Estimated by a model fitted to DFT

wurtzite ZnO in P63mc, Ga on O's site next to Sr on Zn's site by estimated HSE06 (remark: shallow levels aren't counted) => (+/3+) level relative to the valence band maximum 1.07 eV
BN in F-43m, Re on B's site next to interstitial Co by estimated HSE06 (remark: shallow levels aren't counted) => (2−/−) level relative to the valence band maximum 5.6 eV
beta-Si3N4 in P63/m, Al on Si's site next to Se on N's site by ML-predicted HSE06 (remark: shallow levels aren't counted) => (0/+) level relative to the valence band maximum 0.22 eV
monoclinic hafnium dioxide, aluminum–copper defect pair (Al<sub>Hf</sub>–Cu<sub>i</sub>) by ML-predicted HSE06 (remark: shallow levels aren't counted) => (+/2+) level relative to the valence band maximum 0.81 eV
rutile titania in P4<sub>2</sub>/mnm, no. 136, pair made of a manganese-for-titanium substitution and a vanadium interstitial by surrogate HSE06 (remark: shallow levels aren't counted) => (2+/3+) level relative to the valence band maximum 1.43 eV
wurtzite aluminum nitride, tin–vacancy defect pair (Sn<sub>Al</sub>–V<sub>N</sub>) by surrogate HSE06 (remark: shallow levels aren't counted) => (3−/2−) level relative to the valence band maximum 5.38 eV
hexagonal gallium(III) nitride, manganese–manganese defect pair (Mn<sub>Ga</sub>–Mn<sub>Ga</sub>) by ML-HSE06 (remark: shallow levels aren't counted) => (−/0) level relative to the valence band maximum 1.69 eV
rutile germanium oxide, nitrogen–titanium defect pair (N<sub>O</sub>–Ti<sub>Ge</sub>) by ML-predicted HSE06 (remark: shallow levels aren't counted) => (−/0) level relative to the valence band maximum 2.17 eV
cubic boron arsenide in F-43m, no. 216, phosphorus–silicon defect pair (P<sub>B</sub>–Si<sub>B</sub>) by estimated HSE06 (remark: shallow levels aren't counted) => (+/2+) level relative to the valence band maximum 0.8 eV
hexagonal La2O3 in P-3m1, Ge on La's site next to Sb on La's site by estimated HSE06 (remark: shallow levels aren't counted) => (3−/−) level relative to the valence band maximum 4.23 eV
B1 magnesia, gallium–iron defect pair (Ga<sub>Mg</sub>–Fe<sub>i</sub>) by ML-predicted HSE06 (remark: shallow levels aren't counted) => (−/0) level relative to the valence band maximum 5.61 eV
monoclinic HZO (HfZrO<sub>4</sub>) in Pc, no. 7, lithium–phosphorus defect pair (Li<sub>Zr</sub>–P<sub>Zr</sub>), long-range-ordered alloy by ML-HSE06 (remark: shallow levels aren't counted) => (6−/4−) level relative to the valence band maximum 5.39 eV
monoclinic zirconium oxide, magnesium–oxygen defect pair (Mg<sub>Zr</sub>–O<sub>i</sub>) by surrogate HSE06 (remark: shallow levels aren't counted) => (0/+) level relative to the valence band maximum 1 eV
2H-tungsten disulphide, vacancy–potassium defect pair (V<sub>W</sub>–K<sub>i</sub>) by estimated HSE06 (remark: shallow levels aren't counted) => (2−/−) level relative to the valence band maximum 0.89 eV
4H-silicon carbide, nitrogen–sodium defect pair (N<sub>Si</sub>–Na<sub>i</sub>) by ML-predicted HSE06 (remark: shallow levels aren't counted) => (+/2+) level relative to the valence band maximum 1.18 eV
HfSiO4 in I41/amd, Fe on Si's site next to Sr on Si's site by ML-predicted HSE06 (remark: shallow levels aren't counted) => (4−/3−) level relative to the valence band maximum 5.45 eV
theta-aluminium oxide, tantalum–tantalum defect pair (Ta<sub>Al</sub>–Ta<sub>Al</sub>) by surrogate HSE06 (remark: shallow levels aren't counted) => (3+/4+) level relative to the valence band maximum 3.01 eV
zinc-blende GaP in F-43m, F on P's site next to Hf on Ga's site by surrogate HSE06 (remark: shallow levels aren't counted) => (2+/3+) level relative to the valence band maximum 0.42 eV
beta-Ga2O3 in C2/m, Si on Ga's site next to Sr on Ga's site by ML-estimated HSE06 (remark: shallow levels aren't counted) => (0/+) level relative to the valence band maximum 0.68 eV
diamond cubic silicon, potassium–hydrogen defect pair (K<sub>Si</sub>–H<sub>i</sub>) by ML-estimated HSE06 (remark: shallow levels aren't counted) => (0/+) level relative to the valence band maximum 0.37 eV
low quartz (silicon dioxide), calcium–iron defect pair (Ca<sub>Si</sub>–Fe<sub>i</sub>) by ML-estimated HSE06 (remark: shallow levels aren't counted) => (0/+) level relative to the valence band maximum 2.45 eV
cubic indium sesquioxide, zinc–nitrogen defect pair (Zn<sub>In</sub>–N<sub>i</sub>) by surrogate HSE06 (remark: shallow levels aren't counted) => (0/+) level relative to the valence band maximum 1.97 eV
rutile stannic oxide, sulfur–strontium defect pair (S<sub>O</sub>–Sr<sub>Sn</sub>) by ML-predicted HSE06 (remark: shallow levels aren't counted) => (0/2+) level relative to the valence band maximum 1.79 eV
fluorite cerium(IV) oxide, nitrogen–beryllium defect pair (N<sub>O</sub>–Be<sub>i</sub>) by ML-predicted HSE06 (remark: shallow levels aren't counted) => (6+/7+) level relative to the valence band maximum 0.93 eV